Estimated by a model fitted to DFT

Formula  Symmetry  System  Functional  Remark  Result
fluorite CaF2  -  interstitially diffusing Ge in the -2 charge state  ML-estimated r2SCAN  -  migration barrier 0.98 eV
baddeleyite (ZrO2)  -  V_Zr-Be_i complex  estimated HSE06  -  binding energy at E_F = mid-gap 4.09 eV
ZnTe  F-43m  Sn substituting for Zn and the O interstitial on neighbouring sites  ML-HSE06  -  binding energy with the Fermi level at the conduction band's bottom 0.2 eV
4H-SiC  P63mc  Cl on C's site next to S on Si's site  ML-HSE06  shallow levels aren't counted  location of ε(0/-1) above the valence band edge 2.98 eV
zircon-type ZrSiO4  -  F occupying one O site next to Y on the Si sublattice  ML-estimated HSE06  shallow levels aren't counted  thermodynamic charge transition level (+1/0) from the valence band 0.73 eV
bulk 2H-MoS2  -  Na at an interstitial site paired with substitutional Zr on the Mo site at nearest-neighbour distance  ML-HSE06  -  binding energy for E_F pinned at mid-gap 0.8 eV
zinc-blende InP  F-43m  Fe on In's site next to P on In's site  estimated HSE06  -  reaction energy gain for Fe_In(0) + P_In(+2) → Fe_In–P_In(+2) 0.08 eV
C  -  substitutional Ca on the C sublattice diffusing with a C vacancy in the -2 charge state, diamond-cubic  surrogate HSE06  -  energy barrier for diffusion (excluding formation) 8.48 eV